Estimated by a model fitted to DFT

At the ML-predicted r2SCAN+rVV10 level, a P63/mmc Ti(0001)/P4/mmm CuAu(001) stack shows an interface separation energy of 4.05 J/m².